Rough figures, taken from calculations and perturbed at random

{"formula": "wurtzite gallium nitride", "sg": "P6_3mc", "case": "C at the N position paired with Si at the Ga position", "xc": "approximate HSE06", "E_bind for (C_N-Si_Ga)[0] formed from C_N[−] + Si_Ga[+] (positive means attraction) [eV]": 0.61}
{"formula": "α-Al2O3", "sg": "R-3c", "case": "Ca on Al's site next to Ti on Al's site", "xc": "approximate HSE06", "E_bind for neutral defects (positive means attraction) [eV]": 3.55}
{"formula": "monoclinic hafnium oxide", "sg": "P2_1/c", "case": "Si at the Hf position paired with N at an interstitial site", "xc": "approximate HSE06", "remark": "N_i can rearrange into a lower defect", "E_bind for (Si_Hf-N_i)[−] formed from Si_Hf[0] + N_i[−] (positive means attraction) [eV]": 1.33}
{"formula": "wurtzite aluminum nitride", "case": "native N interstitial paired with a native N interstitial", "xc": "approximate HSE06", "E_bind for E_F = E_v + E_g/2 (positive means attraction) [eV]": 1.12}
{"formula": "monoclinic gallium oxide", "case": "C at the O position paired with Sn at the Ga position", "xc": "approximate HSE06", "remark": "C_O–Sn_Ga(+5) may not be converged; C_O(+5) may not be converged", "E_bind for Fermi level at the host's own trapped hole's level (positive means attraction) [eV]": -1.39}
{"formula": "4H-SiC", "sg": "P63mc", "case": "B on C's site next to P on Si's site", "xc": "approximate HSE06", "E_bind for (B_C-P_Si)[0] formed from B_C[−] + P_Si[+] (positive means attraction) [eV]": 1.4}
{"formula": "monoclinic IGZO (InGaZnO4)", "sg": "P2/m", "case": "Mg at the Zn position paired with W at the In position, atomically ordered alloy", "xc": "approximate HSE06", "remark": "Mg_Zn–W_In(+3) may not be converged; W_In(+3) may not be converged", "E_bind for (Mg_Zn-W_In)[3+] formed from Mg_Zn[0] + W_In[3+] (positive means attraction) [eV]": 0.33}
{"formula": "diamond cubic silicon", "case": "Sn on a lattice site paired with Zn on a lattice site", "xc": "approximate HSE06", "E_bind for (Sn_Si-Zn_Si)[0] formed from Sn_Si[0] + Zn_Si[0] (positive means attraction) [eV]": 0.79}